Output of a DFT surrogate for materials that may not exist (not first-principles results):

formula & space group & theory & highest phonon frequency [cm-1] \\
\hline
orthorhombic ErYS3 & Pnma, #62 & ML-DFT (r2SCAN) & 359 \\
orthorhombic Sc2GeO5 & Pnma, #62 & ML-DFT (r2SCAN) & 881 \\
Am2Se3 & Pnma & ML-DFT (r2SCAN) & 183 \\
rhombohedral Co3Rh4O6F6 & R3, #146 & ML-r2SCAN+U & 694 \\
tetragonal Rb12Br2Cl4O3 & P4/mmm, #123 & ML-r2SCAN+rVV10 & 323 \\
monoclinic BaZn4S5 & C2/m, #12 & ML-DFT (r2SCAN) & 367 \\
Sc3Ga3Cr2S12 & Ia-3d & ML-r2SCAN+U & 407 \\
trigonal GaSiPS & P3m1, #156 & ML-r2SCAN+rVV10 & 510 \\
Nd2MgCdO6 & C2 & ML-r2SCAN+U & 677 \\
Sc3Te4 & C2/m & ML-r2SCAN+rVV10 & 256 \\
tetragonal AlLiWO6 & P42nm, #102 & ML-r2SCAN+U & 951 \\
Ba2YInS5 & Cmc21 & ML-r2SCAN+rVV10 & 363 \\
tetragonal Li2SiAs2 & I-42d, #122 & ML-DFT (r2SCAN) & 458 \\
orthorhombic Ba3BiNO9 & Cmme, #67 & ML-DFT (r2SCAN) & 1345 \\
tetragonal Ho2W2O7 & I41/a, #88 & ML-r2SCAN+U & 766 \\
cubic Zn4B6O12S & I-43m, #217 & ML-DFT (r2SCAN) & 1164 \\